Rough figures, taken from calculations and perturbed at random

crystal  symmetry  case  theory  remark  result
diamond cubic Si  Fd-3m  C_Si-C_i pair  approximate HSE06  -  charge-neutral pair binding energy 2.28 eV
4H-SiC  P63mc  first-neighbour pair formed by substitutional Ga on the Si site and the B_Si substitutional defect  approximate HSE06  -  binding energy with the Fermi level at mid-gap -0.21 eV
zinc-blende InP  F-43m  S on P's site next to Sn on In's site  approximate HSE06  -  binding energy evaluated at the valence band's top -0.42 eV
wurtzite GaN  -  Mn on Ga's site next to Si on Ga's site  approximate HSE06  -  binding energy at E_F = mid-gap 0.78 eV
rock-salt MgO  -  Li on Mg's site next to Na on Mg's site  approximate HSE06  -  binding energy (positive if they attract) (Li_Mg(0) + Na_Mg(0) → Li_Mg–Na_Mg(0)) 0.82 eV
α-quartz SiO2  -  As in place of one Si atom paired with substitutional As on the Si sublattice  approximate HSE06  the host may rearrange around As_Si–As_Si(-2)  complex binding energy, As_Si(-1) + As_Si(-1) → As_Si–As_Si(-2) 0.79 eV
crystalline InGaZnO4, with Ga and Zn ordered in rows  -  vacancy of In next to interstitial H  approximate HSE06  v_In–H_i(+2) can rearrange into a lower defect; the host may rearrange around v_In–H_i(+2); the host may rearrange around v_In(0)  binding energy (positive if they attract) (v_In(0) + H_i(+1) + h⁺ → v_In–H_i(+2)) 2.17 eV
monoclinic HfO2  -  S on O's site next to Sn on Hf's site  approximate HSE06  a level of S_O–Sn_Hf may be missing  binding energy of the complex formed via S_O(+4) + Sn_Hf(0) → S_O–Sn_Hf(+4) 0.63 eV
hafnon (HfSiO4)  -  Y_Hf-Y_Hf pair  approximate HSE06  -  reaction energy gain for Y_Hf(-1) + Y_Hf(-1) → Y_Hf–Y_Hf(-2) -1.02 eV
bulk 2H-WS2  -  Nb in place of one W atom paired with an extra, interstitial H atom  approximate HSE06  -  binding energy (positive if they attract) (Nb_W(-1) + H_i(+1) → Nb_W–H_i(0)) 1.39 eV
C  Fd-3m  As_C-Ge_C pair  approximate HSE06  -  binding energy evaluated at the valence band's top -2.54 eV
HfZrO4  Pc  La_Hf-Si_Hf complex, an ordered alloy  approximate HSE06  the host may rearrange around La_Hf–Si_Hf(+2); the host may rearrange around La_Hf(+1)  fixed-charge binding energy for La_Hf(+1) + Si_Hf(+1) → La_Hf–Si_Hf(+2) 0.62 eV
monoclinic ZrO2  -  substitutional Al on the Zr site directly beside Y on the Zr sublattice  approximate HSE06  -  binding energy (positive if they attract) (Al_Zr(-1) + Y_Zr(-1) → Al_Zr–Y_Zr(-2)) 0.06 eV
bixbyite In2O3  -  complex of nitrogen on the oxygen site and tungsten in place of one indium atom  approximate HSE06  -  binding energy (positive if they attract) (between neutral defects) 2.34 eV
alpha-Al2O3  R-3c  1NN complex of one C atom in place of a host O atom with the Ti-on-Al substitution  approximate HSE06  -  energy released by the reaction C_O(-1) + Ti_Al(+1) → C_O–Ti_Al(0) 1.72 eV
wurtzite AlN  -  Ti-on-Al substitution as a nearest neighbour of C at a site normally held by N  approximate HSE06  C_N–Ti_Al(+4) may not be converged  binding energy (positive if they attract) (C_N(+3) + Ti_Al(+1) → C_N–Ti_Al(+4)) -1.03 eV
2H-WSe2  -  H interstitial immediately neighbouring the N-on-Se substitution  approximate HSE06  -  binding energy at E_F = the valence band's top 1.57 eV